# Properties predicted by machine learning for materials that may not exist

Formula & Space group & Functional & Static dielectric constant \\
\hline
V6Fe4Mg3O24 & #2 & ML-r²SCAN+U and HSE06 & 12.6 \\
C5H4CuNS & C2/c & ML-r²SCANh & 4.58 \\
CsScW2O8 & P-3m1 & ML-r2SCAN meta-GGA & 7.5 \\
Cd2MgAs2 & #73 & ML-r2SCAN meta-GGA & 27.5 \\
Ba4Ga2Te2S5 & P4/mbm & ML-r²SCAN and r²SCAN+rVV10 & 12.6 \\
Ge2TeS6 & #5 & ML-r2SCAN meta-GGA & 13.5 \\
VOBr2 & Immm & ML-r²SCAN+U, with HSE06's ε∞ & 28.2 \\
Ba4As2O & P21 & ML-r2SCAN meta-GGA & 25.2 \\
NiZrGe2O7 & #66 & ML-r²SCAN+U, with HSE06's ε∞ & 12.3 \\
In2Ge2O7 & #6 & ML-r2SCAN meta-GGA & 11.0 \\
Bi2Cr2SbPS9 & #2 & ML-r2SCAN meta-GGA & 22.1 \\
TiSc2O5 & #62 & ML-r2SCAN meta-GGA & 27.0 \\